These calculated values have been blurred a little, so none is exact.

Question: For monolayer ZrSe3 on graphite, what is the rigid work of separation in approximate r2SCAN+rVV10? Answer: 0.3 J m⁻².
[approximate HSE06 hybrid DFT] The pair binding energy (> 0 is attractive) for neutral pair from neutral constituents for N on Si's site next to Te on Si's site in diamond cubic Si (Fd-3m) is 2.37 eV.
If approximate r2SCAN meta-GGA is used for magnesium substituted for aluminum or gallium at the interface between AlAs and the GaAs(001) substrate (2D concentration of 1.56×10¹⁴ atoms per cm²), the resulting partition energy in AlAs relative to GaAs is 0.21 eV.
The CBO (Mo0.5W0.5Te2 − WSe2) for Mo0.5W0.5Te2 on WSe2, according to approximate r2SCAN+rVV10 with HSE06 band edges, is about -0.31 eV.
System: the Cu-B pair (Cu(Ga)–B(Ga)) in gallium arsenide; functional: approximate HSE06 hybrid DFT; pair binding energy (> 0 is attractive) for EF at the VBM: about 0.11 eV.
Note on the Hg0.6875Cd0.3125Se0.1875Te0.8125/CdTe heterojunction, pseudomorphic on CdS0.0625Te0.9375(110) (remark: a layer has next to no gap): VBO (Hg0.6875Cd0.3125Se0.1875Te0.8125 − CdTe) with approximate HSE06+SOC is about 0.10 eV.
The table lists the approximate r2SCAN meta-GGA migration energy along [0 0 1] for interstitial La (La(i)) diffusion in hafnium silicate (I41/amd, zircon-type, charge state +3) as 1.42 eV.
The entry for the NbCrN/Ge(110) metal-semiconductor junction (remark: this method failed its lab check) records the approximate r2SCAN with HSE06 band edges Schottky barrier height for electrons as about 0.67 eV.
In this work, the pair binding energy (> 0 is attractive) for Ca(Hf)^0 + Si(Hf)^0 ⇌ (Ca(Hf)-Si(Hf))^0 for the Si-Ca pair (Si(Hf)–Ca(Hf)) in monoclinic hafnium oxide (P21/c) (remark: the host may rearrange around Ca_Hf–Si_Hf(0); the host may rearrange around Ca_Hf(0)) at the approximate HSE06 hybrid DFT level is about 2.02 eV.
